Compound & Symmetry & System & Theory & Remark & Result \\
\hline
BiCaMg$_{6}$O$_{12}$Zn$_{3}$ & P$\bar{4}$ & - & ML-r2SCAN+rVV10 & - & formation energy -2.40 eV atom⁻¹ \\
Ge$_{2}$PtS$_{2}$ & R$\bar{3}$ & (31$\bar{4}$2)-oriented surface & ML-r2SCAN+rVV10 & - & E$_{surf}$ 0.98 J m-2 \\
As$_{0.53}$Te$_{0.47}$ glass & - & - & ML-r2SCAN+D3 & a learned potential made the glass & predicted bandgap energy with band tails omitted 1.02 eV \\
Rh (001)/TeO$_{2}$ (100) (paratellurite type) & - & - & ML-r2SCAN+rVV10 with HSE06 band edges & - & Schottky barrier height for electrons 2.22 eV \\
O$_{8}$Ti$_{3}$Zr & P$\bar{1}$ & Zr self-interstitial, under the most favorable growth conditions for the defect & ML-r2SCAN with HSE06 band edges & further charges may be stable & defect formation energy at mid-gap -0.49 eV \\
Ag$_{2}$HgSSnTe$_{3}$ & Cm & Nd at the Sn position & ML-r2SCAN+rVV10 with HSE06 band edges & further charges may be stable; 4f levels left out & ε(0/1-) − E$_{v}$ 0.04 eV \\
N$_{3}$PSr$_{2}$ & C2/c & P self-interstitial & ML-DD-RSH-CAM & further charges may be stable & ε(1+/0) − E$_{v}$ 2.23 eV \\
hexagonal BN (0001)/Si (110) stack, coincidence cell 2 & - & - & ML-r2SCAN+rVV10 with HSE06 band edges & - & VBO (film − the substrate) -1.65 eV \\
Co$_{3}$Gd$_{7}$IO$_{13}$ & R3c & - & ML-HSE06 hybrid DFT & - & predicted bandgap energy 3.54 eV \\
bilayer Nb2MoS6 & - & - & ML-r2SCAN+rVV10 & this method failed a lab check & energy per unit area required to separate the layers 0.372 J m-2 \\
SrMg3TiN4 & I41/a & Mg on Sr's site, in the growth that favours it most & ML-r2SCAN with HSE06 band edges & further charges may be stable & defect formation energy at mid-gap 1.53 eV \\
As$_{2}$Ba$_{15}$Sb$_{21}$Sc$_{6}$ & Pmmm & - & ML-r2SCAN+rVV10 & - & free-carrier plasma frequency 2.02 eV \\